Output of a DFT surrogate.

1. SrAgAs (F-43m), (3 3 1)-oriented surface: ML-DFT (PBEsol) surface energy 0.7 J/m²
2. Sr8Mn5Ru2RhO24 (P4mm): ML-hybrid DFT (HSE06) predicted band gap 0.0 eV
3. Hf4Co3Si4Te24Ir (Pm): ML-hybrid DFT (HSE06) predicted band gap 0.0 eV
4. Zr3AlCo3Rh (P4/mmm): ML-DFT (r2SCAN) predicted band gap 0.0 eV
5. MgBe2As2 (P-3m1), (01-12)-oriented surface: ML-r2SCAN+rVV10 ionization potential 4.5 eV
6. β-Al1.5In0.5O3/β-Al1.25Ga0.75O3 heterostructure (substrate: β-Ga2O3(010)): an ML model of a dielectric-dependent hybrid+SOC (remark: this method failed a lab check) electron barrier from the first layer into the second 0.5 eV
7. TiAl(101) on top of Co-terminated CoSi(111) (FeSi structure): ML-r2SCAN+rVV10 (remark: this method failed a lab check) work of separation 3.7 J/m²
8. Cs2NaPaCl6 (Fm-3m): ML-hybrid DFT (HSE06) predicted band gap 1.7 eV